Predictions of a model fitted to DFT for possibly hypothetical materials (not calculations).

Within ML-r2SCAN+rVV10 with HSE06 band edges, Pm3̄m Na₃OCl(110) with a P6₃mc AlN(112̄0) overlayer is found to have a valence band offset ΔE_v (positive if lower in Na₃OCl) of -1.65 eV.
Within ML-r2SCAN+rVV10 with HSE06 band edges, P-3m1 Ba5Nb4O15(0001) on Fd-3m Ge(110) is found to have a valence band offset ΔE_v (positive if lower in Ge) of -2.38 eV.
I4₁/amd YPO₄(110) with an I4/mmm Bi₂O₂Te(112) overlayer, coincidence cell 2 was studied in ML-r2SCAN+rVV10 with HSE06 band edges, where its valence band offset ΔE_v (positive if lower in YPO₄) equals 3.92 eV.
Within ML-r2SCAN+rVV10 with HSE06 band edges, P6₃mc BeO(101̄0) with a F4̄3m AlP(110) overlayer is found to have a valence band offset ΔE_v (positive if lower in BeO) of 3.41 eV.
Within ML-r2SCAN+rVV10 with HSE06 band edges, Pca2₁ Bi₂MoO₆(100) with a Pnnm RuP₂(010) overlayer is found to have a valence band offset ΔE_v (positive if lower in Bi₂MoO₆) of 1.79 eV.
Within ML-r2SCAN+rVV10 with HSE06 band edges, I4̄3m Ca₄Al₆O₁₃(100) with an Ia3̄ Tm₂O₃(110) overlayer (remark: 4f levels left out) is found to have a valence band offset ΔE_v (positive if lower in Ca₄Al₆O₁₃) of 0.66 eV.
P2₁/m TiS₃(101̄) with an I4/mmm Li₂CN₂(101) overlayer was studied in ML-r2SCAN+rVV10 with HSE06 band edges, where its valence band offset ΔE_v (positive if lower in TiS₃) equals -0.27 eV.
Within ML-r2SCAN+rVV10 with HSE06 band edges, Fm3̄m RbCl(100) with a F4̄3m AlAs(110) overlayer is found to have a valence band offset ΔE_v (positive if lower in RbCl) of 2.68 eV.